Compound	Functional	Remark	Electron barrier [eV]
Zr6FeAl2/Si(110)	ML-r²SCAN with HSE06 band edges	this method failed a lab check	0.32
Ti3Pd5/3C-SiC(110)	ML-r²SCAN with HSE06 band edges	this method failed a lab check	0.48
AuGa/CdS(0001)	ML-r²SCAN with HSE06 band edges	this method failed a lab check	0.30
ErSi on diamond(111)	ML-r²SCAN with HSE06 band edges	this method failed a lab check; 4f levels left out	4.12
CuSe2/Si(001), with H segregation	ML-r²SCAN with HSE06 band edges	this method failed a lab check	0.28
RuZn3/GaAs(001)	ML-r²SCAN with HSE06 band edges	this method failed a lab check	0.60
YIn/Si(001)	ML-r²SCAN with HSE06 band edges	this method failed a lab check	0.13
PdSn3/AlAs(001)	ML-r²SCAN with HSE06 band edges	this method failed a lab check	0.92
Mn5Si3/Ge(001)	ML-r²SCAN with HSE06 band edges	this method failed a lab check	0.53
V2H/6H-SiC(000-1)	ML-r²SCAN with HSE06 band edges	this method failed a lab check	0.91
ZrVSi on GaAs(001)	ML-r²SCAN with HSE06 band edges	this method failed a lab check	0.54
CrB/CdS(000-1)	ML-r²SCAN with HSE06 band edges	this method failed a lab check	0.24
LaPd3 on InGaAs2(110)	ML-r²SCAN with HSE06 band edges	this method failed a lab check	-0.05
ScIn3/diamond(111)	ML-r²SCAN with HSE06 band edges	this method failed a lab check	4.08
ZrRu/AlGaN2(10-10)	ML-r²SCAN with HSE06 band edges	this method failed a lab check	1.44
YPt3/O-terminated diamond(001)	ML-r²SCAN with HSE06 band edges	this method failed a lab check	3.81